B2 C3 Cr2 La9 Pb3 [Pm-3m] / ML-r2SCAN, quasi-harmonic to first order / α_V/3 at 300 K (r2SCAN) 9 10⁻⁶/K
Cr7 Cu3 O12 [P-62m] / ML-r2SCAN+U / ΔH_f -2.0 eV per atom
junction between AgTaO3 and SrHfO3, (001) orientation, at the in-plane lattice constant of NaNbO3 / an ML model of a dielectric-dependent hybrid + SOC (remark: this method failed a lab check) / valence band lineup (AgTaO3 measured from SrHfO3) 1.0 eV
2L-WAg2S4 / ML-r2SCAN+rVV10 (remark: this method failed a lab check) / work of separation W_sep 0.24 J/m²
Ca3 S2 Se1 [P-3m1] / ML-r2SCAN and r2SCAN+rVV10 / electronic dielectric constant 4.8
amorphous Nb54P24Zr22 oxide / ML-r2SCAN+rVV10 (remark: a learned potential made the glass) / mass density 4.0 g/cm³
a-Dy0.7Y0.3O0.91N0.39 deposited on GaN / ML-r2SCAN with hybrid band edges (remark: a learned potential made the glass; this method failed a lab check; 4f levels left out) / conduction-band offset ΔE_c (barrier for electrons) 0.8 eV
Lu5Si3/Si(110) stack, with Se segregation / ML-r2SCAN with HSE06 band edges (remark: this method failed a lab check) / Schottky barrier to the conduction band 0.3 eV